These calculated values have been blurred a little, so none is exact.

Density functional theory with approximate r2SCAN+rVV10 with HSE06 band edges puts the CBO (PdSe − MgSiAs2) for a PdSe (001)/MgSiAs2 (001) stack at about -0.5 eV.
Approximate r2SCAN with HSE06 band edges puts the hole Schottky barrier for WGe2 on β-Ga2O3(100) (remark: this method failed its lab check) at about 2.5 eV.
Applied to Pb_Ge or Pb_Si at the Si0.75Ge0.25/Si(001) interface (1.69×10¹⁴ per cm²) (remark: the alloy is an ordered stand-in), approximate DFT (r2SCAN) gives the E(Si site, 1st atomic layer of Si) − E(main interface site) as 0.0 eV.
When a Σ9(114) coincidence-site-lattice boundary in copper hosting oxygen in interstitial cavity no. 1 is treated with approximate r2SCAN (Ansatz, on a learned potential's structure, mesh ang: 45), the E_seg per defect is -0.82 eV.
This section concerns vacancy-mediated W diffusion on the Cu sublattice in fcc Cu, whose diffusion activation energy in approximate DFT (r2SCAN) is 1.9 eV.
Turning to Bi replacing As at the interface between AlAs and the GaAs(001) substrate (1.56×10¹⁴ per cm²), the approximate DFT (r2SCAN) E_seg (relative to bulk AlAs) amounts to about -0.5 eV.
Applied to an AgAlO2 (10-10)/Ba3In2O6 (001) stack, approximate r2SCAN+rVV10 with HSE06 band edges gives the VBO (AgAlO2 − Ba3In2O6) as -0.83 eV.
Applied to Si-site S at the junction of amorphous Ti0.33Si0.67 with Si (sample no. 1, layer 1, site no. 1, local environment: 2 Ti, 3 Si), approximate r2SCAN (VASP, relaxed) gives the segregation energy relative to the bulk as -1.43 eV.
Property: migration barrier along [0 0 1]; system: vacancy-mediated Nb diffusion on the Hf sublattice in polar orthorhombic HfO2 (q = -3) (remark: The r2SCAN search in the smaller supercell gave a path whose top lies 0.3 eV above this path's highest saddle in that same cell); approximate hybrid DFT (HSE06) value: about 2.45 eV.
The entry for an YIr2/Ge (001) stack (remark: this method failed its lab check) records the approximate r2SCAN with HSE06 band edges electron Schottky barrier as 0.28 eV.
